Estimated by a model fitted to DFT

The Sb interstitial with charge +5 in AlN (wurtzite) was studied in ML-HSE06, where its kinetic barrier to long-range diffusion equals 3.22 eV.
Nb(i)(+5) in GaN (wurtzite) was studied in surrogate r2SCAN, where its hopping barrier for long-range diffusion equals 1.89 eV.
Within ML-predicted r2SCAN, interstitial Cr atoms, q = +3 in wurtzite BeO is found to have a diffusion barrier of 2.03 eV.
Ag in interstitial configuration in charge state +2 in HfO2 (polar orthorhombic) was studied in ML-estimated r2SCAN, where its long-range migration barrier equals 1.71 eV.
Within surrogate r2SCAN, vacancy-assisted P on O sites (with V_O) in charge state +1 in α-Al2O3 is found to have a hopping barrier for long-range diffusion of 2.68 eV.
Interstitially diffusing Ni in charge state +1 in rock-salt MgO was studied in estimated HSE06, where its activation energy for migration equals 0.27 eV.
Within estimated r2SCAN, Nb substituting Si and migrating via a Si vacancy in CoSi2 (fluorite-type) is found to have a diffusion barrier of 2.23 eV.
The +2 state of vacancy-mediated F_Te (V_Te partner) in ZnTe (zinc-blende) was studied in ML-estimated HSE06, where its activation energy for migration equals 1.77 eV.